Q: What does ML-r2SCAN meta-GGA give for the interface between crystalline BiWN2 and amorphous HfO2 (remark: a learned potential made the glass)?
A: The unrelaxed work of separation is 1.10 J/m².

Q: What does ML-r2SCAN meta-GGA give for the interface between largely disordered NiTl and amorphous HfO2, with 2 O/nm² at the interface (remark: a learned potential made the glass)?
A: The unrelaxed work of separation is 1.27 J/m².

Task: estimate the ML-r2SCAN meta-GGA result for Ba3Hf on amorphous SiO2 (remark: a learned potential made the glass).
Answer: unrelaxed work of separation 2.95 J/m²

Task: estimate the ML-r2SCAN meta-GGA result for the interface between crystalline Ti3Ta and amorphous HfSiO4, with 4.5 O/nm² at the interface (remark: a learned potential made the glass).
Answer: unrelaxed work of separation 2.44 J/m²

Task: estimate the ML-r2SCAN meta-GGA result for crystalline Ti3TcN4 on amorphous SiO2 (remark: a learned potential made the glass).
Answer: unrelaxed work of separation 0.76 J/m²

Task: estimate the ML-r2SCAN meta-GGA result for the interface between W3Au and amorphous Al2O3, with 2 O/nm² at the interface (remark: a learned potential made the glass).
Answer: unrelaxed work of separation 1.98 J/m²

Task: estimate the ML-r2SCAN meta-GGA result for the interface between largely disordered SrZr and amorphous Al2O3, with 4.5 O/nm² at the interface (remark: a learned potential made the glass).
Answer: unrelaxed work of separation 3.00 J/m²

Task: estimate the ML-r2SCAN meta-GGA result for the interface between crystalline IrAl and amorphous Al2O3, with 4.5 O/nm² at the interface (remark: a learned potential made the glass).
Answer: unrelaxed work of separation 3.26 J/m²

Q: What does ML-r2SCAN meta-GGA give for the interface between PtY and amorphous SiO2 (remark: a learned potential made the glass)?
A: The unrelaxed work of separation is 1.79 J/m².

Q: What does ML-r2SCAN meta-GGA give for the interface between NiZr and amorphous ZrO2 (remark: a learned potential made the glass)?
A: The unrelaxed work of separation is 3.64 J/m².

Q: What does ML-r2SCAN meta-GGA give for largely disordered Lu3W on amorphous SiO2 (remark: a learned potential made the glass)?
A: The unrelaxed work of separation is 3.98 J/m².

Q: What does ML-r2SCAN meta-GGA give for largely disordered AlHf on amorphous SiO2 (remark: a learned potential made the glass)?
A: The unrelaxed work of separation is 2.38 J/m².

Q: What does ML-r2SCAN meta-GGA give for the interface between Sr3Si and amorphous HfO2 (remark: a learned potential made the glass)?
A: The unrelaxed work of separation is 2.63 J/m².

Task: estimate the ML-r2SCAN meta-GGA result for V3Zr on amorphous ZrO2 (remark: a learned potential made the glass).
Answer: unrelaxed work of separation 4.11 J/m²

Q: What does ML-r2SCAN meta-GGA give for the interface between crystalline WAlC2 and amorphous Al2O3 (remark: a learned potential made the glass)?
A: The unrelaxed work of separation is 1.53 J/m².

Task: estimate the ML-r2SCAN meta-GGA result for Pt3Ga on amorphous HfO2 (remark: a learned potential made the glass).
Answer: unrelaxed work of separation 1.44 J/m²

Q: What does ML-r2SCAN meta-GGA give for the interface between Ba3Zr and amorphous Al2O3 (remark: a learned potential made the glass)?
A: The unrelaxed work of separation is 2.54 J/m².

Q: What does ML-r2SCAN meta-GGA give for the interface between crystalline Ni3Ru and amorphous HfSiO4 (remark: a learned potential made the glass)?
A: The unrelaxed work of separation is 0.98 J/m².

Q: What does ML-r2SCAN meta-GGA give for AlNi on amorphous Al2O3 (remark: a learned potential made the glass)?
A: The unrelaxed work of separation is 1.56 J/m².

Task: estimate the ML-r2SCAN meta-GGA result for crystalline Hf3W on amorphous Al2O3 (remark: a learned potential made the glass).
Answer: unrelaxed work of separation 4.05 J/m²

Q: What does ML-r2SCAN meta-GGA give for the interface between largely disordered AuZr and amorphous ZrO2, with 4.5 O/nm² at the interface (remark: a learned potential made the glass)?
A: The unrelaxed work of separation is 4.20 J/m².

Q: What does ML-r2SCAN meta-GGA give for the interface between crystalline Ti3Ir and amorphous ZrO2, with 4.5 O/nm² at the interface (remark: a learned potential made the glass)?
A: The unrelaxed work of separation is 4.56 J/m².

Q: What does ML-r2SCAN meta-GGA give for Mo3V on amorphous HfO2 (remark: a learned potential made the glass)?
A: The unrelaxed work of separation is 2.82 J/m².

Q: What does ML-r2SCAN meta-GGA give for the interface between Nb3Zr and amorphous HfO2 (remark: a learned potential made the glass)?
A: The unrelaxed work of separation is 3.23 J/m².

Q: What does ML-r2SCAN meta-GGA give for Sr3Au on amorphous Al2O3 with 2 O/nm² between them (remark: a learned potential made the glass)?
A: The unrelaxed work of separation is 2.33 J/m².

Q: What does ML-r2SCAN meta-GGA give for the interface between BeRe and amorphous HfO2 (remark: a learned potential made the glass)?
A: The unrelaxed work of separation is 3.27 J/m².

Task: estimate the ML-r2SCAN meta-GGA result for Ti3Y on amorphous Al2O3 (remark: a learned potential made the glass).
Answer: unrelaxed work of separation 3.92 J/m²

Task: estimate the ML-r2SCAN meta-GGA result for the interface between LuMo and amorphous SiO2 (remark: a learned potential made the glass).
Answer: unrelaxed work of separation 2.70 J/m²

Q: What does ML-r2SCAN meta-GGA give for the interface between Sn3W and amorphous ZrO2 (remark: a learned potential made the glass)?
A: The unrelaxed work of separation is 0.49 J/m².

Q: What does ML-r2SCAN meta-GGA give for Fe3Tc on amorphous ZrO2 (remark: a learned potential made the glass)?
A: The unrelaxed work of separation is 2.39 J/m².

Task: estimate the ML-r2SCAN meta-GGA result for the interface between PbSc and amorphous ZrO2 (remark: a learned potential made the glass).
Answer: unrelaxed work of separation 2.61 J/m²

Q: What does ML-r2SCAN meta-GGA give for the interface between Si3Al and amorphous HfO2 (remark: a learned potential made the glass)?
A: The unrelaxed work of separation is 2.36 J/m².